Surrogate-model predictions

[ML-predicted r2SCAN+rVV10] Fd-3m Bi2Ir2O7(100) on Fm-3m VN(100): W_sep = 1.49 J/m²
[ML-predicted r2SCAN+rVV10] cubic Al(100) with a cubic ScAl3(111) overlayer: W_sep = 2.01 J/m²
[ML-predicted r2SCAN+rVV10] R-3m TlBiS2(10-14) on Pm-3m Mg3NF3(100): W_sep = 0.91 J/m²
[ML-predicted r2SCAN+rVV10] orthorhombic Gd3GaO6(110) with a hexagonal Er(10-10) overlayer (remark: this method failed a lab check: work of separation): W_sep = 2.56 J/m²
[ML-predicted r2SCAN+rVV10] Sr(111)/ZrN(001) (rock salt structure) interface (remark: this method has passed no lab check, and failed one on pairs that react): W_sep = 1 J/m²
[ML-predicted r2SCAN+rVV10] monoclinic Lu2Si2O7(010) with a cubic Ag(100) overlayer (remark: this method failed a lab check: work of separation): W_sep = 0.86 J/m²
[ML-predicted r2SCAN+rVV10] tetragonal BaHBr(001) with a tetragonal AgAlTe2(110) overlayer: W_sep = 0.28 J/m²
[ML-predicted r2SCAN+rVV10] orthorhombic HfGe2(010) with a cubic PdCu3(111) overlayer: W_sep = 3.06 J/m²